Surrogate-model predictions

alpha-quartz SiO2 (P3221), Cu at an interstitial site and one Li atom in place of a host Si atom side by side; ML-predicted HSE06 (remark: shallow levels aren't counted); transition level above valence band (+2/+1) 0.27 eV
β-Si3N4, Hf on the Si sublattice as a nearest neighbour of a single Be interstitial; ML-estimated HSE06 (remark: shallow levels aren't counted); transition level above valence band (0/-1) 4.75 eV
bixbyite In2O3 (Ia-3), Mo_In-P_O pair; estimated HSE06 (remark: shallow levels aren't counted); transition level above valence band (+2/+1) 2.18 eV
HfZrO4 (Pc), nearest-neighbor pair of a vacant Zr site and Ba substituting for Zr, an ordered alloy; surrogate HSE06 (remark: shallow levels aren't counted); 0/-1 level, VBM-referenced 1.55 eV
silicon, complex of an As atom occupying a Si site and a F_Si substitution; ML-estimated HSE06 (remark: shallow levels aren't counted); position of the +1/0 level above the VBM 0.46 eV
hexagonal La2O3, interstitial H next to interstitial Mn; ML-HSE06 (remark: shallow levels aren't counted); E(-1/-2) − E_VBM 4.57 eV
4H-SiC, hafnium in place of one carbon atom next to interstitial nitrogen; ML-estimated HSE06 (remark: shallow levels aren't counted); transition level for 0/-1 relative to the VBM 2.26 eV
2H-AlN, Sn substituting for Al adjacent to an extra K atom between lattice sites; ML-estimated HSE06 (remark: shallow levels aren't counted); location of ε(+2/0) above the valence band edge 3.76 eV